# ML estimates for materials that may not exist (not simulated directly)

Calculations on Eu4Ge3Br6O4 in P63mc (at 300 K) with ML-r2SCAN+rVV10 yield a median phonon mean free path for heat conduction of 9.7 nm. With ML-r2SCAN+U, we obtain for PbFeSbO6 in P1, No. 1 (absolute temperature 300 K) a median phonon mean free path for heat conduction of 62 nm. With ML-DFT (r2SCAN), we obtain for Hf2N2O in P-3m1, No. 164 (absolute temperature 300 K) a median phonon mean free path for heat conduction of 23.8 nm. Calculations on Zn3Li2Cs4Ge3As8 in P-1, No. 2 (absolute temperature 300 K) with ML-r2SCAN+rVV10 yield a median phonon mean free path for heat conduction of 24.4 nm. With ML-r2SCAN+U, we obtain for Mg7FeZr4O16 in P-1 (at 300 K) a median phonon mean free path for heat conduction of 53 nm. Calculations on Ca3ZrO6 in R-3 (at 300 K) with ML-DFT (r2SCAN) yield a median phonon mean free path for heat conduction of 43 nm. Calculations on MoFe2P2O7F2 in Pmmn, No. 59 (absolute temperature 300 K) with ML-r2SCAN+U yield a median phonon mean free path for heat conduction of 15.6 nm. With ML-r2SCAN+U, we obtain for Mo4Ni3O15 in Cc, No. 9 (absolute temperature 300 K) a median phonon mean free path for heat conduction of 24.5 nm.